Estimates for ideal, clean interfaces

Compound & Method & Remark & Work of separation [J/m²] \\
\hline
interface between Sb (0001) and NaF (001) & ML-predicted r²SCAN+rVV10 & this method failed a lab check: a work of adhesion's change between two substrates & 0.19 \\
Immm Na₂PtO₂ (011)/I4̄2d AgAlTe₂ (101) & ML-predicted r²SCAN+rVV10 & - & 0.35 \\
P4/mmm TaRu (111)/Cmmm Ta₅B₆ (111) & ML-predicted r²SCAN+rVV10 & - & 5.12 \\
Pnma CaSnO₃ (001)/P4₂/mnm Bi₂MgO₆ (110) & ML-predicted r²SCAN+rVV10 & - & 1.28 \\
interface between Al₃Sc (111) and rutile-type GeO₂ (110) & ML-predicted r²SCAN+rVV10 & this method failed a lab check: a work of adhesion's change between two substrates & 1.8 \\
P6/mmm LaZn₅ (0001)/P2₁/c MoO₂ (100) & ML-predicted r²SCAN+rVV10 & - & 1.91 \\
I4/mmm In (001)/P2₁/c GeS₂ (001) & ML-predicted r²SCAN+rVV10 & this method failed a lab check: work of separation & 0.3 \\
Pm3̄m TmTl (110)/Pm3̄n W (100) & ML-predicted r²SCAN+rVV10 & - & 3.31 \\